ML estimates (not calculations)

Au2FeSn5 in C2, #5 by ML-r2SCAN -> B_0 70 GPa